Estimates, from a fitted model

Columns: ML-estimated bulk modulus [gigapascals]; ML-estimated formation enthalpy [eV/atom]; ML-estimated highest optical mode frequency [cm-1]
Al₇InTe₁₂ (aluminum indium telluride): 27.3 -0.64 385
SnTeO₃: 49.7 -1.39 696
Na2Ni4P4O15: 91 -2.18 1171
Cd3Se: 47.2 -0.27 145
SbNbAl₂O₈: 197 -2.76 901
Mn₀.₉₉Fe₀.₀₁Sb₂O₄: 47.0 -1.66 696
CrAg2Cl5: 26.9 -1.02 348
BaNd₂Se₄ (barium neodymium selenide): 54 -2.24 198
Fe3Se: 100 -0.09 307
MgH (magnesium monohydride): 43.4 -0.12 931
Ti₃Ni intermetallic (No. 223): 126 -0.25 309
Mg₀.₀₈Cu₂.₉₂O₄ (magnesium copper oxide): 133 -0.65 636
Ta₂Ni₄O₉ (tantalum nickel oxide): 189 -2.11 809
HoV₃Zn₄O₁₃ (holmium vanadium zinc oxide): 108 -2.40 903
Al₃Fe₂Ni₂W intermetallic: 185 -0.33 374
Er₃Cr₄Hg₂B₃O₁₇: 164 -2.65 1187